Machine-learning estimates, not calculations

| Crystal | Method | Remark | Work of separation [J m⁻²] |
|---|---|---|---|
| TiGa3(112) [I4/mmm] on a ZrO2(001) [P4_2/nmc] substrate | surrogate r²SCAN+rVV10 | this method failed a lab check: work of separation | 1.47 |
| Mg(10-10) [P6_3/mmc] on a Fe(110) [Im-3m] substrate | surrogate r²SCAN+rVV10 | - | 2.59 |
| Dy(10-10) [P6_3/mmc] on a MoP(10-11) [P-6m2] substrate | surrogate r²SCAN+rVV10 | - | 3.49 |
| NbGe2(0001) [P6_222] on a LaOCl(001) [P4/nmm] substrate | surrogate r²SCAN+rVV10 | this method failed a lab check: work of separation | 0.75 |
| HoAs(100) [Fm-3m] on a TiO(201) [C2/m] substrate | surrogate r²SCAN+rVV10 | - | 1.96 |
| Pm-3m Pd3Sn(100) on P-3m1 MgBr2(0001) | surrogate r²SCAN+rVV10 | this method failed a lab check: work of separation | 0.51 |
| CuAu(001) [P4/mmm] on a RbLaSe2(0001) [R-3m] substrate | surrogate r²SCAN+rVV10 | this method failed a lab check: work of separation | 0.34 |
| P63/mcm Sc5Ge3(10-10) on Fm-3m Na2S(110) | surrogate r²SCAN+rVV10 | this method failed a lab check: work of separation | 1.22 |
| BaPd(010) [Cmcm] on an YNiSb(100) [F-43m] substrate | surrogate r²SCAN+rVV10 | this method failed a lab check: work of separation | 1.37 |
| GaP(111)B [F-43m] on a SbI3(0001) [R-3] substrate | surrogate r²SCAN+rVV10 | - | 0.37 |
| ZrSi(111) [Cmcm] on an IrSi(011) [Pnma] substrate | surrogate r²SCAN+rVV10 | - | 2.87 |
| YIr2(111) [Fd-3m] on a Nb(111) [Im-3m] substrate | surrogate r²SCAN+rVV10 | - | 4.5 |
| BaMg2P2(0001) [P-3m1] on a BaAgP(0001) [P6_3/mmc] substrate | surrogate r²SCAN+rVV10 | - | 1.25 |
| CuAu3(111) [Pm-3m] on a PtCoO2(0001) [R-3m] substrate | surrogate r²SCAN+rVV10 | - | 4.28 |
| Ba3SiO5(001) [I4/mcm] on a Gd3NbO7(010) [Cmcm] substrate | surrogate r²SCAN+rVV10 | - | 1.69 |
| W2B(101) [I4/mcm] on a MgPd(100) [Pm-3m] substrate | surrogate r²SCAN+rVV10 | - | 3.85 |